crystal	space group	case	theory	remark	result
Ba₆Pd₂O₈(O₂)	I4/m	temperature: 300	ML-r²SCAN	-	directionally averaged lattice thermal conductivity κ_l at 300 K for a monoisotopic composition (Peierls–Boltzmann equation, r2SCAN) 1.76 W/m-K
potassium hexafluororhenate(IV) (K₂ReF₆)	P3̄m1	Re(K) defect	ML-HSE06	further charges may be stable	donor level (0/+) above E_v 2.53 eV
InGaAs (87.5% In)/HgMgSe (25% Hg) heterojunction on InP(001)	-	-	ML-HSE06 + SOC	this method failed a lab check	VBO (first layer relative to the second layer) 1.22 eV
non-crystalline Ta₀.₆₇Nb₀.₁₈La₀.₁₅Ox	-	-	ML-r²SCAN+rVV10	a learned potential made the glass	material density 6.84 g/cc
GaGeSe₃	Pnnn	-	ML-r²SCAN+rVV10	-	effective mass of electrons 0.41 m_e
SrPd₂Sb₂	I4/mmm	-	ML-r²SCAN	without LO-TO splitting	top zone-centre optical mode 180 cm-1
amorphous Ge34Si11Se38Te17	-	-	ML-r²SCAN+D3	a learned potential made the glass	energy of formation (E_form) -0.13 eV/atom
ScRu on InP(001)	-	-	ML-r²SCAN with HSE06 band edges	this method failed a lab check	n-type SBH 0.15 eV
non-crystalline Hf₀.₆₅Al₀.₃₅Ox	-	-	ML-r²SCAN	a learned potential made the glass	ε_s 15.8
MgInGaSnAs₂P₂	P4̄2₁m	-	ML-r²SCAN	-	high-frequency dielectric constant ε_∞ (r2SCAN) 10.0
Ca₂Pt₂Cu	Immm	-	ML-r²SCAN	-	intraband plasma frequency 4.56 eV
non-crystalline Ga–Al–Te–Se (8 at.% Ga, 6 at.% Al, 25 at.% Te and 61 at.% Se)	-	-	ML-r²SCAN+D3	a learned potential made the glass	predicted E_g (without band tails) 1.13 eV